Estimated by a model fitted to DFT

estimated r²SCAN+rVV10 predicts that hexagonal Nb2AlC(0001)/cubic Cr3Si(111) has a work of separation of 5.5 J/m². estimated r²SCAN+rVV10 predicts that cubic Pd(111)/tetragonal RbAgO(101) (remark: this method failed a lab check: work of separation) has a work of separation of 0.9 J/m². estimated r²SCAN+rVV10 gives P6222 TaGe2(0001) on P63/mmc Ti(0001) a work of separation of 4.8 J/m². estimated r²SCAN+rVV10 gives the K(110)–ReB2(11−20) interface (remark: this method has passed no lab check, and failed one on pairs that react) a work of separation of 1.4 J/m². estimated r²SCAN+rVV10 predicts that cubic Ba2MgWO6(100)/orthorhombic SrBi2Ta2O9(100) has a work of separation of 1.6 J/m². estimated r²SCAN+rVV10 gives cubic Ni(111)/trigonal La2O2Se(0001) (remark: this method failed a lab check: work of separation) a work of separation of 1.3 J/m². estimated r²SCAN+rVV10 predicts that the Sb(0001)–SrO(110) interface (remark: this method failed a lab check: a work of adhesion's change between two substrates) has a work of separation of 0.7 J/m². estimated r²SCAN+rVV10 gives the Os(0001)–PdSi(011) interface (remark: this method has passed no lab check, and failed one on pairs that react) a work of separation of 3.7 J/m². estimated r²SCAN+rVV10 predicts that cubic Nb3Sn(100)/cubic BaMoO3(110) has a work of separation of 2.1 J/m². estimated r²SCAN+rVV10 predicts that Fm-3m Ni(111) on R-3m CuAlO2(01-12) (remark: this method failed a lab check: work of separation) has a work of separation of 1.5 J/m². estimated r²SCAN+rVV10 predicts that orthorhombic LaRh(001)/trigonal CaI2(0001) (remark: this method failed a lab check: work of separation) has a work of separation of 0.3 J/m². estimated r²SCAN+rVV10 gives cubic Cu(111)/cubic RbCaF3(110) (remark: this method failed a lab check: work of separation) a work of separation of 0.6 J/m². estimated r²SCAN+rVV10 predicts that trigonal Ti3O(0001)/W(110) (Im-3m) has a work of separation of 5.9 J/m². estimated r²SCAN+rVV10 predicts that tetragonal Gd2BiO2(101)/hexagonal AlN(11-20) (remark: this method failed a lab check: work of separation) has a work of separation of 1.7 J/m². estimated r²SCAN+rVV10 gives tetragonal NbGa3(101)/cubic Ag(111) a work of separation of 2.4 J/m². estimated r²SCAN+rVV10 predicts that cubic Nb3Ge(111)/cubic TiRe(100) has a work of separation of 5.5 J/m². estimated r²SCAN+rVV10 gives cubic TiRe(100)/hexagonal Mg(0001) a work of separation of 3.3 J/m². estimated r²SCAN+rVV10 gives tetragonal MgSiAs2(001)/orthorhombic FeP2(101) a work of separation of 2.2 J/m². estimated r²SCAN+rVV10 gives cubic MgO(100)/cubic SnF3(110) a work of separation of 0.7 J/m². estimated r²SCAN+rVV10 gives the CuAu(101)–SrO(001) interface (remark: this method failed a lab check: a work of adhesion's change between two substrates) a work of separation of 0.9 J/m². estimated r²SCAN+rVV10 predicts that the Ni(001)–Ti2N(110) interface (remark: this method has passed no lab check, and failed one on pairs that react) has a work of separation of 4.2 J/m². estimated r²SCAN+rVV10 predicts that rhombohedral Ti2O3(0001)/orthorhombic Cr3C(010) has a work of separation of 3.7 J/m². estimated r²SCAN+rVV10 gives tetragonal V5Si3(101)/tetragonal NbPd3(101) a work of separation of 4.5 J/m². estimated r²SCAN+rVV10 gives tetragonal K2HgO2(001)/tetragonal Cu2HgSiTe4(001) a work of separation of 0.3 J/m².